Surrogate-model predictions

- trigonal SrMg₂As₂(101̄1) deposited on orthorhombic GeS(100): estimated r²SCAN+rVV10 work of separation 0.52 J/m²
- hexagonal Mg(0001) deposited on tetragonal Nb₄N₅(100): estimated r²SCAN+rVV10 work of separation 2.09 J/m²
- Pnnm PtO2(010) on Fm-3m NaCl(110): estimated r²SCAN+rVV10 work of separation 0.72 J/m²
- tetragonal Mo₅Si₃(100) deposited on trirutile ZnSb₂O₆(100): estimated r²SCAN+rVV10 (remark: this method failed a lab check: work of separation) work of separation 3.55 J/m²
- cubic RuAl(111) deposited on cubic TiC(100): estimated r²SCAN+rVV10 work of separation 3.32 J/m²
- cubic HfRu(110) deposited on orthorhombic P(010): estimated r²SCAN+rVV10 (remark: this method failed a lab check: work of separation) work of separation 2.45 J/m²
- P42/mnm MgSb2O6(001) on Pnma GeSe(100): estimated r²SCAN+rVV10 work of separation 1.4 J/m²
- CoAl(110)/quartz-type SiO₂(0001) stack: estimated r²SCAN+rVV10 (remark: this method failed a lab check: a work of adhesion's change between two substrates) work of separation 0.24 J/m²
- orthorhombic Ni₃B(010) deposited on hexagonal HfB₂(101̄1): estimated r²SCAN+rVV10 work of separation 5.08 J/m²
- hexagonal TaSi₂(101̄0) deposited on rutile RuO₂(110): estimated r²SCAN+rVV10 work of separation 3.62 J/m²
- P63/mmc Ti(10-10) on P63/mmc NiAs(10-11): estimated r²SCAN+rVV10 work of separation 4.14 J/m²
- hexagonal ZrNi₃(101̄0) deposited on fcc Al(110): estimated r²SCAN+rVV10 work of separation 3.83 J/m²
- cubic Ca(100) deposited on fcc Cu(110): estimated r²SCAN+rVV10 work of separation 2.26 J/m²
- B2 VTc(110) deposited on B₂₇-TiB(210): estimated r²SCAN+rVV10 work of separation 4.89 J/m²
- orthorhombic YGe(010) deposited on cubic K₂Se(110): estimated r²SCAN+rVV10 (remark: this method failed a lab check: work of separation) work of separation 0.6 J/m²
- I4/mcm CoSn2(101) on I4/mcm Zr2Ni(101): estimated r²SCAN+rVV10 work of separation 3.37 J/m²